Surrogate-model predictions

Ir(111)/Ta-ended tungsten carbide-type TaN(0001) was studied in ML-r2SCAN+rVV10 (remark: this method has passed no lab check, and failed one on pairs that react), where its work of separation equals 6.52 J m-2.

Within ML-r2SCAN+rVV10, a Ti₆O(0001) [P-31c]/ThRh₃(111) [Pm-3m] stack is found to have a work of separation of 5.04 J m-2.

Within ML-r2SCAN+rVV10, P63/mmc Zr(10-10) on Pmc21 AlGaN2(010) [wurtzite (10-10)] (remark: this method failed a lab check: work of separation) is found to have a work of separation of 3.88 J m-2.

a NaI(110) [Fm-3m]/PbTe(110) [Fm-3m] stack was studied in ML-r2SCAN+rVV10, where its work of separation equals 0.6 J m-2.

a DyH₂(111) [Fm-3m]/FeAl₆(001) [Cmcm] stack was studied in ML-r2SCAN+rVV10, where its work of separation equals 1.82 J m-2.

a VH₂(110) [Fm-3m]/Cu(100) [Fm-3m] stack was studied in ML-r2SCAN+rVV10, where its work of separation equals 2.52 J m-2.

a PbTi₃O₇(001) [P2₁/m]/Ba₂NF(0001) [R-3m] stack was studied in ML-r2SCAN+rVV10, where its work of separation equals 1.35 J m-2.

a Cu₃PSe₄(010) [Pmn2₁]/MgMoN₂(0001) [P6₃/mmc] stack was studied in ML-r2SCAN+rVV10, where its work of separation equals 1.79 J m-2.